Wherever a method is named below, the value is a machine-learned estimate of what it would give, not a calculation or measurement. Some random noise has been added.

The ML-predicted HSE06 binding energy (neutral pair relative to its separate neutral parts, positive if bound) for Pd at an interstitial site next to La occupying one Sn site in SnO (P4/nmm) is 1.0 eV.
In the case of the defect in germanium made by adding interstitial Cl to a vacancy decorated with two Bi on adjacent substitutional sites, the attachment energy (one extra neutral interstitial joining a neutral cluster, positive if bound) from ML-predicted HSE06 is 2.5 eV.
Note that the ML-predicted HSE06 binding energy (separated minus paired, all defects neutral) for Li substituting for Zr and an extra Cr atom between lattice sites side by side in Hf0.5Zr0.5O2 in hafnia's polar orthorhombic form, with Hf and Zr in alternate (001) planes is 7.66 eV.
For a system consisting of the nearest-neighbour pair of a substitutional Li atom and In on a host lattice site in diamond (remark: all defects neutral), the ML-predicted HSE06 pairwise binding energy is 6.4 eV.
If ML-predicted r2SCAN is used for the Ni2Si/Ge(111) heterointerface hosting a single Te atom replacing Ge (remark: an idealized interface), the resulting segregation energy (negative when the best interface site is more stable than a site inside the semiconductor) is about -2.07 eV.
Method: ML-predicted HSE06; property: binding energy (neutral pair relative to its separate neutral parts, positive if bound); structure: the nearest-neighbour configuration of a single Re atom replacing In and the Li_i defect in zinc-blende InP; value: about 0.4 eV.
Estimated cumulative binding energy for a cluster of two Be and one N substituted next to a vacancy in Si (Fd-3m) (remark: all defects neutral) (ML-predicted HSE06): 5.3 eV.
ML-predicted HSE06 puts the binding energy (drop in energy from two distant neutral defects to one neutral pair) for a single La atom replacing Ge immediately neighbouring In substituting for Ge in germanium at 0.9 eV.
Property: neutral-state binding energy; system: Ag substituting for Al next to the Al interstitial in AlAs; ML-predicted HSE06 value: about 3.8 eV.
Method: ML-predicted HSE06; property: pair binding energy (energy of the isolated neutral defects minus that of the neutral pair); structure: the product of a single Ti interstitial falling into an empty O lattice site in rutile GeO2; value: about 1.8 eV.
For the Pt(001)/tetragonal zirconia-type HfO2(101) junction incorporating Ti at 0.20 monolayer coverage (remark: this method failed a lab check: a work of adhesion's change between two substrates), the interfacial work of separation (both surfaces relaxed, impurity retained by the one that binds it more strongly) expected from ML-predicted r2SCAN+rVV10 is about 2.2 J/m².
Estimated relaxed work of separation (cost per unit area of detaching the film, with the impurity on the more favourable face) for Au(111) on Sr-ended orthorhombic perovskite-type SrHfO3(101) with 3.8 atoms of B per square nanometre between them (remark: not checked against measurements) (ML-predicted r2SCAN): about 1.8 J/m2.
If ML-predicted HSE06 is used for the centre in rock-salt MgO resulting from the capture of a single Cu interstitial by the Mg vacancy (remark: all defects neutral), the resulting defect-pair binding energy is about 8.7 eV.
The segregation energy (energy change on moving the dopant from inside the semiconductor to its most stable interface site) that ML-predicted r2SCAN assigns to Pd at an interstitial site at the interface of SiGe(001) with an overlayer of amorphous SrO (remark: an idealized interface; a learned potential made the glass) is -0.1 eV.
Note on an extra B atom between lattice sites with the Ru_Ge substitutional defect as its nearest neighbour in SiGe, ordered as zinc blende (the real alloy is random): binding energy (separated minus paired, all defects neutral) with ML-predicted HSE06 is 2.27 eV.
[ML-predicted HSE06] The neutral complex binding energy for a complex of a single W interstitial and a single Li interstitial at nearest-neighbour separation in rhombohedral LaAlO3 is 0.74 eV.
